Calculated results with some random noise added

{"compound": "4H-SiC", "space_group": "P63mc", "system": "Si on C's site next to Ti on Si's site", "method": "approximate HSE", "binding energy (positive if they attract) (Si_C(0) + Ti_Si(0) → Si_C–Ti_Si(0)) [eV]": 0.29}
{"compound": "diamond cubic silicon", "system": "H-Pd pair (H_i–Pd_Si)", "method": "approximate HSE", "binding energy (positive if they attract) (between neutral defects) [eV]": 1.91}
{"compound": "α-Al2O3", "space_group": "R-3c", "system": "Ga on Al's site next to La on Al's site", "method": "approximate HSE", "binding energy (positive if they attract) (Ga_Al(0) + La_Al(+1) → Ga_Al–La_Al(+1)) [eV]": -0.05}
{"compound": "polar orthorhombic hafnium dioxide", "space_group": "Pca21, no. 29", "system": "Ta-La pair (Ta_Hf–La_Hf)", "method": "approximate HSE", "binding energy (positive if they attract) (La_Hf(-1) + Ta_Hf(-2) → La_Hf–Ta_Hf(-3)) [eV]": -0.05}
{"compound": "wurtzite gallium(III) nitride", "space_group": "P63mc, no. 186", "system": "Mg-F pair (Mg_Ga–F_N)", "method": "approximate HSE", "binding energy (positive if they attract) (between neutral defects) [eV]": 3.47}